formula, space group, case, method, remark, result
MnAs13Pd14Rh, C2221, -, ML-r2SCAN, -, average linear thermal expansion coefficient at 300 K 10.4 ppm/°C
Zn10Ge3Pb2O20, Pm, Ni on Zn's site, "an ML model of the study of a defect (r2SCAN, against HSE06's band edges)", further charges may be stable, "E_form (mid-gap Fermi level, growth conditions favoring the defect) 0.21 eV"
"silicon magnesium oxynitride glass (Mg/(Si+Mg) = 0.22, N/(N+O) = 0.22)", -, -, ML-r2SCAN+rVV10, a learned potential made the glass, density (d) 2.64 g cm⁻³
Ba1 Be2 N2, "I4/mcm, tetragonal", at a temperature of 300 K, ML-r2SCAN, -, phonon thermal conductivity of the isotopically pure crystal 14.1 W/m·K